O₁₂P₃ScW in R3̄ by ML-hybrid DFT (HSE06) → predicted energy gap 3.9 eV
I₆Na₂Se in Fddd by ML-hybrid DFT (HSE06) → predicted energy gap 1.9 eV
AsCa₂Cu₄O₁₀V₂ in Cmc2₁ by ML-GW (G₀W₀@r2SCAN) → predicted energy gap 1.1 eV
Ag₂B₂LaNaO₆ in P2₁/c by ML-hybrid DFT (HSE06) → predicted energy gap 3.3 eV